Within ML-DFT-HSE06, monoclinic BaAgBiSe3 (space group P2_1/m, No. 11) is found to have an estimated band gap of 1.6 eV.
trigonal Rb2OsF6 (space group P-3m1, No. 164) was studied in ML-DFT-HSE06, where its estimated band gap equals 2.3 eV.